Formula  Space group  Functional  Result
Y₁₄Zn₇Ag₁₇Au  P2/m, #10  ML-r2SCAN  single-crystal elastic constant C11 109 GPa
BiP₃Se₆  P2₁/m, #11  ML-r²SCAN+rVV10 and r²SCAN  total infrared intensity 6323 km/mol
YbRhPb  P-62m, #189  ML-r2SCAN  product of resistivity and electron mean free path along the least favourable axis 25.8 ×10⁻¹⁶ Ω m²
CaSc₂SiO₆  C2, #5  ML-r2SCAN  maximum piezoelectric coupling k² for the thickness mode 0.32 %